These calculated values have been blurred a little, so none is exact.

If you need the energy relative to the main interface site (in place of Si, in the fifth atomic layer of Si) for substitutional C on Ge or Si sites at the Si₀.₇₅Ge₀.₂₅/Si(110) interface (1.19×10¹⁴ per cm²) (remark: the alloy is an ordered stand-in), approximate r²SCAN gives about 0.0 eV.
The approximate HSE number for the energy relative to the main interface site (as an interstitial, in the interior of Si) of Cu as an interstitial at the interface of GaP on Si(001) (1.69×10¹⁴ per cm²) is 0.0 eV.
According to approximate HSE, the energy relative to the main interface site (in place of N, in the second atomic layer of GaN) for Bi_N at the AlN/GaN(0001) interface (2.85×10¹⁴ per cm²) equals about 0.00 eV.
Within the approximate r²SCAN approximation, the energy relative to the main interface site (in place of Ga, in the interior of GaN) for the Cd-for-Al or Cd-for-Ga substitution at the heterointerface of AlN on (0001)-oriented GaN (2.85×10¹⁴ per cm²) takes the value 0.1 eV.
Based on approximate r²SCAN, the energy relative to the main interface site (in place of Ga, in the fifth atomic layer of GaN) for the Ge-for-Al or Ge-for-Ga substitution at the heterointerface of Al₀.₂₅Ga₀.₇₅N on (0001)-oriented GaN (2.85×10¹⁴ per cm²) is estimated at about 0.0 eV.
The approximate HSE result for the energy relative to the main interface site (as an interstitial, in the interior of Si) of interstitial Cu at the Ge/Si(001) interface (1.69×10¹⁴ per cm²) (remark: another sort of site lies lower) is about -0.03 eV.
According to approximate r²SCAN, the energy relative to the main interface site (in place of Si, in the fifth atomic layer of Si) for Se replacing Ge or Si at the interface between Ge and the Si(110) substrate (1.59×10¹⁴ per cm²) equals about 0.08 eV.
Going by approximate r²SCAN, the energy relative to the main interface site (in place of Ge, in the first atomic layer of Si0.75Ge0.25) for substitutional N on Ge or Si sites at the Si₀.₇₅Ge₀.₂₅/Si(110) interface (1.19×10¹⁴ per cm²) (remark: another sort of site lies lower; the alloy is an ordered stand-in) should be about -0.02 eV.
For the B-for-Ga or B-for-In substitution at the heterointerface of In₀.₂₅Ga₀.₇₅N on (0001)-oriented GaN (2.85×10¹⁴ per cm²), we find the approximate HSE energy relative to the main interface site (in place of Ga, in the second atomic layer of In0.25Ga0.75N) to be -0.01 eV.
For Mg_Ge or Mg_Si at the Ge/Si₀.₂₅Ge₀.₇₅(001) heterointerface (1.59×10¹⁴ per cm²) (remark: the alloy is an ordered stand-in), we find the approximate r²SCAN energy relative to the main interface site (in place of Ge, in the first atomic layer of Ge) to be about 0.02 eV.
For the energy relative to the main interface site (in place of Si, in the second atomic layer of Si) of substitutional Sn on the Si site at the GaP/Si(001) interface (1.69×10¹⁴ per cm²), approximate r²SCAN yields about 0.15 eV.
When Sn in place of Ga or In at the interface of In0.5Ga0.5As on InP(001) (1.43×10¹⁴ per cm²) is treated with approximate r²SCAN, the energy relative to the main interface site (in place of In, in the interior of In0.5Ga0.5As) is 0.0 eV.
Note that the approximate r²SCAN energy relative to the main interface site (in place of Al, in the interior of Al0.5Ga0.5As) for Be in place of Al or Ga at the interface of Al0.5Ga0.5As on GaAs(001) (1.56×10¹⁴ per cm²) is about 0.22 eV.
